Neural-network predictions for materials that may not exist (not first-principles results):

Q: What does ML-r2SCAN+rVV10 with HSE06 band edges give for a film of Cu3Au(111) on α-silicon nitride-type silicon nitride (0001)?
A: The ΦBn is 4.08 eV.